compound  space group  system  functional  remark  result
orthorhombic FeNb  Cmmm, orthorhombic  (111)-oriented surface  ML-r²SCAN  -  work function φ 4.2 eV
amorphous Zr50Cu21Bi21Ge8  -  -  ML-r²SCAN  a learned potential made the glass; the modulus is about 15% above a fully relaxed glass's  Young's modulus of elasticity 74 GPa
rhombohedral Ca10Cl4IN5  R-3m, rhombohedral  -  ML-r2SCAN+rVV10  -  electron band mass 0.7 m₀
CuPd(110) on CdF2(110) (fluorite structure)  -  -  ML-r2SCAN+rVV10 with HSE06 band edges  -  barrier height Φ_Bn 1.1 eV
triclinic H13NO6Si13  P-1, triclinic  -  ML-r2SCAN+rVV10  -  electron band mass 2.7 m₀
AlGaN2(10-10)/ScGa3 interface  -  -  ML-r2SCAN with HSE06 band edges  this method failed a lab check  barrier height Φ_Bn 1.6 eV
tetragonal Ti5Si4(001)/hexagonal AlN(10-10) interface  -  -  ML-r2SCAN+rVV10 with HSE06 band edges  this method failed a lab check  barrier height Φ_Bn 2.5 eV
Ir2Ni9Bi  P4/mmm  -  ML-r²SCAN  -  shear modulus μ 78 GPa
Ta0.84Si0.16O1.09N0.89 glass  -  -  ML-r2SCAN+rVV10  a learned potential made the glass  Young's modulus of elasticity 135 GPa
Li4ScPd2  P42/mnm  (110) surface  ML-RPBE  -  H adsorption energy (RPBE) -0.4 eV
β-Ga2O3(100)/IrSi interface  -  -  ML-r2SCAN with HSE06 band edges  this method failed a lab check  barrier height Φ_Bn 0.5 eV
amorphous Al0.8Mg0.2O1.97N0.22 on monolayer MoS2  -  -  ML-r2SCAN with hybrid band edges  a learned potential made the glass; this method failed a lab check  E_c(Al0.8Mg0.2O1.97N0.22) - E_c(MoS2) 2.2 eV
Pb(SeO3)Mn  Pnma  -  ML-r²SCAN  -  incompressibility 49 GPa
diamond(111)/NiP3 interface  -  -  ML-r2SCAN with HSE06 band edges  this method failed a lab check  barrier height Φ_Bn 4.1 eV
film of Sn(100) on 4H-structured SiC(11−20)  -  -  ML-r2SCAN+rVV10  this method failed a lab check  interfacial cleavage energy 1.6 J/m2
Ga2O3–TiO2–HfO2 glass (29.9 mol% Ga2O3, 41.6 mol% TiO2, 28.6 mol% HfO2)  -  -  ML-r2SCAN with HSE06's shift  a learned potential made the glass; this method failed a lab check  estimated Tauc optical gap 4.3 eV